Surrogate-model predictions

cubic PtSn2(111)/bcc Cs(111) stack | ML-estimated r2SCAN+rVV10 | work of separation: 0.8 J/m²
rutile RuO2(101)/cubic ZnS(100) stack | ML-estimated r2SCAN+rVV10 (remark: this method failed a lab check: work of separation) | work of separation: 0.7 J/m²
hexagonal Hf(10-11)/trigonal PtSe2(0001) stack | ML-estimated r2SCAN+rVV10 | work of separation: 2.4 J/m²
Fd-3m LuIr2(100) on Fm-3m Cs2ZrCl6(100) | ML-estimated r2SCAN+rVV10 (remark: this method failed a lab check: work of separation) | work of separation: 0.5 J/m²
F-43m GaAs(110) on P63/mmc LaSeF(10-10) | ML-estimated r2SCAN+rVV10 | work of separation: 0.4 J/m²
Pm-3m LaMg(100) on Im-3m Cr(100) | ML-estimated r2SCAN+rVV10 | work of separation: 2 J/m²
P63/mmc Cr2AlC(0001) on R-3m RbLuSe2(10-14) | ML-estimated r2SCAN+rVV10 (remark: this method failed a lab check: work of separation) | work of separation: 1.3 J/m²
L12 NbIr3(100)/orthorhombic Nb2B3(111) stack | ML-estimated r2SCAN+rVV10 | work of separation: 4.6 J/m²
tetragonal KAgO(110)/trigonal Ge2As2Te5(0001) stack | ML-estimated r2SCAN+rVV10 | work of separation: 0.4 J/m²
fluorite-type PrH2(110)/cubic YMg(110) stack | ML-estimated r2SCAN+rVV10 | work of separation: 1.7 J/m²
Pm-3m YbHg(111) on P63/mmc Cr2AlC(0001) | ML-estimated r2SCAN+rVV10 | work of separation: 2.6 J/m²
Im-3m V(111) on Fd-3m C(111) | ML-estimated r2SCAN+rVV10 (remark: this method failed a lab check: work of separation) | work of separation: 6.3 J/m²
trigonal Mg3Nb6O11(0001)/orthorhombic Na2PtO2(011) stack | ML-estimated r2SCAN+rVV10 | work of separation: 1.3 J/m²
Fd-3m LaRh2(110) on P6/mmm HfB2(10-11) | ML-estimated r2SCAN+rVV10 | work of separation: 3.8 J/m²
cubic MgAu(111)/hexagonal Pt2Si3(0001) stack | ML-estimated r2SCAN+rVV10 | work of separation: 2.1 J/m²
MoSi2-type TaNi2(001)/tetragonal Cu2HgSiTe4(103) stack | ML-estimated r2SCAN+rVV10 (remark: this method failed a lab check: work of separation) | work of separation: 2.7 J/m²
tetragonal TiAlN2(001) [rock salt (100)]/D88 Ti5Si3(10-10) stack | ML-estimated r2SCAN+rVV10 | work of separation: 3.5 J/m²
orthorhombic Ru5Si3(110)/rhombohedral Bi(0001) stack | ML-estimated r2SCAN+rVV10 | work of separation: 1.7 J/m²
orthorhombic Na2PtO2(010)/tetragonal MnF2(101) stack | ML-estimated r2SCAN+rVV10 | work of separation: 1 J/m²
Pm-3n V3Sn(100) on P2/c InNbO4(010) | ML-estimated r2SCAN+rVV10 (remark: this method failed a lab check: work of separation) | work of separation: 2.6 J/m²
cubic Mo3Si(110)/cubic ZnSe(110) stack | ML-estimated r2SCAN+rVV10 (remark: this method failed a lab check: work of separation) | work of separation: 2.2 J/m²
hexagonal SrAg5(10-10)/orthorhombic Nb2C(100) stack | ML-estimated r2SCAN+rVV10 | work of separation: 2.5 J/m²
hexagonal Dy(0001)/tetragonal TiGa3(112) stack | ML-estimated r2SCAN+rVV10 | work of separation: 2.7 J/m²
orthorhombic ZrPtGe(001)/orthorhombic Pt3Ge2(101) stack | ML-estimated r2SCAN+rVV10 | work of separation: 2.7 J/m²
P4/mmm NbRu(111) on C2/m Ni3Sn4(001) | ML-estimated r2SCAN+rVV10 | work of separation: 3.5 J/m²
fcc Au(111)/tetragonal Ba2ZrO4(001) stack | ML-estimated r2SCAN+rVV10 (remark: this method failed a lab check: work of separation) | work of separation: 0.7 J/m²
monoclinic ScTaO4(110)/cubic Sc4C3(110) stack | ML-estimated r2SCAN+rVV10 | work of separation: 2.4 J/m²
cubic Nb3Pt(100)/α-MoGe2(001) stack | ML-estimated r2SCAN+rVV10 | work of separation: 3.9 J/m²
cubic LaZn(100)/cubic ZnS(110) stack | ML-estimated r2SCAN+rVV10 (remark: this method failed a lab check: work of separation) | work of separation: 1.6 J/m²
hexagonal Hf(10-11)/cubic TiC(100) stack | ML-estimated r2SCAN+rVV10 | work of separation: 3.9 J/m²
Cmcm AgCuS(001) on F-43m AlAs(111)A | ML-estimated r2SCAN+rVV10 | work of separation: 2.1 J/m²
Os(0001)/Ti-terminated 211 MAX-structured Ti2AlN(0001) interface | ML-estimated r2SCAN+rVV10 (remark: this method has passed no lab check, and failed one on pairs that react) | work of separation: 6 J/m²